Estimates, from a fitted model

Columns: ML-estimated E_g [eV]; ML-estimated bulk modulus [GPa]; ML-estimated Debye temperature [K]; ML-estimated formation energy [eV atom⁻¹]
Eu₀.₉₆Dy₀.₀₄TaO₄: 4.36, 170, 400, -3.45
Co₀.₆Be₀.₅Fe₁.₈Ge₀.₁O₄: 1.88, 183, 570, -1.84
Be₀.₉Ba₀.₁Te: 2.73, 56, 290, -0.61
BiGaS₃: 1.83, 35.9, 220, -0.60
TiCoSb₀.₆₈Bi₀.₃₂: 0.88, 135, 380, -0.58
Tl₆I₄O: 2.03, 17.3, 93, -0.63
K₂NaFeCl₆: 2.20, 22.2, 230, -1.79
AgScSe₂: 1.35, 61, 220, -1.24
NaBi(PS₃)₂: 2.00, 26.3, 220, -0.53
Ag10Te4I3 (Cmc21): 1.00, 38.1, 130, -0.17
Ge0.55Sn0.45O2: 4.02, 221, 620, -1.96
Bi₀.₇Sb₀.₃SnO₃: 2.61, 84, 310, -1.60
RbHgI3: 2.55, 13.3, 100, -0.88
TlNbS₃: 0.87, 34.1, 200, -0.86
K₃In₂SbO₆: 3.35, 71, 330, -1.79
NaNdSnS₄: 2.45, 35.1, 230, -1.41